Machine-learning estimates for real and hypothetical materials.

ML-r²SCAN with HSE06's shift run on non-crystalline Ta0.68Zr0.13Si0.12Hf0.07O2.34 (remark: a learned potential made the glass; this method failed a lab check) finished: refractive index at a wavelength of 633 nm = 2.034
ML-r²SCAN with HSE06's shift run on amorphous Mo48Zr35Si17 oxide (remark: a learned potential made the glass; this method failed a lab check) finished: refractive index at a wavelength of 633 nm = 1.935
ML-r²SCAN with HSE06's shift run on non-crystalline Zr0.4Nb0.3P0.3O2.3 (remark: a learned potential made the glass; this method failed a lab check) finished: refractive index at a wavelength of 633 nm = 1.957
ML-r²SCAN with HSE06's shift run on non-crystalline B0.79Nb0.21O1.71 (remark: a learned potential made the glass; this method failed a lab check) finished: refractive index at a wavelength of 633 nm = 1.678
ML-r²SCAN with HSE06's shift run on non-crystalline Hf0.73P0.14Ta0.08La0.05O2.08 (remark: a learned potential made the glass; this method failed a lab check) finished: refractive index at a wavelength of 633 nm = 1.995
ML-r²SCAN with HSE06's shift run on amorphous Zn63N26Si11 oxide (remark: a learned potential made the glass; this method failed a lab check) finished: refractive index at a wavelength of 633 nm = 1.861
ML-r²SCAN with HSE06's shift run on GeO2-doped HfO2 glass (12 mol% GeO2) (remark: a learned potential made the glass; this method failed a lab check) finished: refractive index at a wavelength of 633 nm = 2.056
ML-r²SCAN with HSE06's shift run on non-crystalline hafnium aluminum oxynitride (Al/(Hf+Al) = 0.27, N/(N+O) = 0.46) (remark: a learned potential made the glass; this method failed a lab check) finished: refractive index at a wavelength of 633 nm = 2.331
ML-r²SCAN with HSE06's shift run on non-crystalline hafnium yttrium aluminum oxynitride (Y/(Hf+Y+Al) = 0.38, Al/(Hf+Y+Al) = 0.08, N/(N+O) = 0.5) (remark: a learned potential made the glass; this method failed a lab check) finished: refractive index at a wavelength of 633 nm = 2.360
ML-r²SCAN with HSE06's shift run on amorphous Si60Al40 oxynitride with 52% N (remark: a learned potential made the glass; this method failed a lab check) finished: refractive index at a wavelength of 633 nm = 1.835
ML-r²SCAN with HSE06's shift run on non-crystalline La0.68Hf0.16Si0.16O1.66 (remark: a learned potential made the glass; this method failed a lab check) finished: refractive index at a wavelength of 633 nm = 1.996
ML-r²SCAN with HSE06's shift run on non-crystalline Te0.74Al0.14Sr0.07Y0.05O1.84 (remark: a learned potential made the glass; this method failed a lab check) finished: refractive index at a wavelength of 633 nm = 2.050
ML-r²SCAN with HSE06's shift run on non-crystalline B0.77Hf0.23O1.61 (remark: a learned potential made the glass; this method failed a lab check) finished: refractive index at a wavelength of 633 nm = 1.652
ML-r²SCAN with HSE06's shift run on non-crystalline silicon barium aluminum oxynitride (Ba/(Si+Ba+Al) = 0.12, Al/(Si+Ba+Al) = 0.08, N/(N+O) = 0.11) (remark: a learned potential made the glass; this method failed a lab check) finished: refractive index at a wavelength of 633 nm = 1.581
ML-r²SCAN with HSE06's shift run on non-crystalline Hf0.61Si0.23Ta0.16O2.08 (remark: a learned potential made the glass; this method failed a lab check) finished: refractive index at a wavelength of 633 nm = 1.953
ML-r²SCAN with HSE06's shift run on non-crystalline Zn0.69Sn0.21Ga0.1O1.26 (remark: a learned potential made the glass; this method failed a lab check) finished: refractive index at a wavelength of 633 nm = 2.051
ML-r²SCAN with HSE06's shift run on amorphous Ti39Nb30Hf16Al15 oxide (remark: a learned potential made the glass; this method failed a lab check) finished: refractive index at a wavelength of 633 nm = 2.199
ML-r²SCAN with HSE06's shift run on non-crystalline Hf0.77Mg0.15Al0.08O1.81 (remark: a learned potential made the glass; this method failed a lab check) finished: refractive index at a wavelength of 633 nm = 2.024
ML-r²SCAN with HSE06's shift run on amorphous Y81P19 oxide (remark: a learned potential made the glass; this method failed a lab check) finished: refractive index at a wavelength of 633 nm = 1.897
ML-r²SCAN with HSE06's shift run on amorphous Hf50Ti45Lu5 oxide (remark: a learned potential made the glass; this method failed a lab check) finished: refractive index at a wavelength of 633 nm = 2.224
ML-r²SCAN with HSE06's shift run on non-crystalline Zr0.44Hf0.34Si0.22O2 (remark: a learned potential made the glass; this method failed a lab check) finished: refractive index at a wavelength of 633 nm = 2.006
ML-r²SCAN with HSE06's shift run on non-crystalline Al0.48Hf0.46Ta0.06O1.79 (remark: a learned potential made the glass; this method failed a lab check) finished: refractive index at a wavelength of 633 nm = 1.929
ML-r²SCAN with HSE06's shift run on non-crystalline Sc0.69Zr0.18Si0.13O1.66 (remark: a learned potential made the glass; this method failed a lab check) finished: refractive index at a wavelength of 633 nm = 2.040
ML-r²SCAN with HSE06's shift run on non-crystalline Al0.34Zr0.33Hf0.33O1.83 (remark: a learned potential made the glass; this method failed a lab check) finished: refractive index at a wavelength of 633 nm = 2.013
ML-r²SCAN with HSE06's shift run on amorphous Hf46N35H19 at 1.986 g/cm³ (remark: a learned potential made the glass; this method failed a lab check) finished: refractive index at a wavelength of 633 nm = 2.388
ML-r²SCAN with HSE06's shift run on non-crystalline Si–C–N (58 at.% Si, 14 at.% C and 28 at.% N, density 2.272 g/cm³) (remark: a learned potential made the glass; this method failed a lab check) finished: refractive index at a wavelength of 633 nm = 2.87
ML-r²SCAN with HSE06's shift run on amorphous Ti91Mo4N5 at 2.448 g/cm³ (remark: a learned potential made the glass; this method failed a lab check) finished: refractive index at a wavelength of 633 nm = 2.598
ML-r²SCAN with HSE06's shift run on non-crystalline Si0.47Ge0.35Mg0.18O1.82 (remark: a learned potential made the glass; this method failed a lab check) finished: refractive index at a wavelength of 633 nm = 1.579
ML-r²SCAN with HSE06's shift run on non-crystalline B0.59N0.41 (density 2.316 g/cm³) (remark: a learned potential made the glass; this method failed a lab check) finished: refractive index at a wavelength of 633 nm = 2.435
ML-r²SCAN with HSE06's shift run on non-crystalline Sc0.49Ga0.28Hf0.23O1.61 (remark: a learned potential made the glass; this method failed a lab check) finished: refractive index at a wavelength of 633 nm = 2.036
ML-r²SCAN with HSE06's shift run on non-crystalline Hf0.3Zr0.24Sn0.25Nb0.21O2.1 (remark: a learned potential made the glass; this method failed a lab check) finished: refractive index at a wavelength of 633 nm = 2.122
ML-r²SCAN with HSE06's shift run on non-crystalline silicon-nitrogen-hydrogen (69 at.% Si, 21 at.% N and 10 at.% H, density 2.383 g/cm³) (remark: a learned potential made the glass; this method failed a lab check) finished: refractive index at a wavelength of 633 nm = 3.53